Estimated by a model fitted to DFT

Task: estimate the ML-HSE06 result for the I_{O}–Ni_{i} center in corundum (alumina).
Answer: association energy for neutral defects (positive if bound) 1.07 eV

Q: What does ML-HSE06 give for the Re_{Hf}–H_{i} center in monoclinic hafnium oxide?
A: The association energy for neutral defects (positive if bound) is 1.87 eV.

Q: What does estimated HSE06 give for the C_{Si}–Zn_{C} center in 4H-silicon carbide?
A: The association energy for C_{Si}× + Zn_{C}× → (C_{Si}–Zn_{C})× (positive if bound) is 2.11 eV.